# Learned estimates of DFT results for possibly hypothetical materials

With ML-r2SCAN, we obtain for SbAg2O3F3 (P2_1/c) a shear elastic modulus of 21.4 GPa.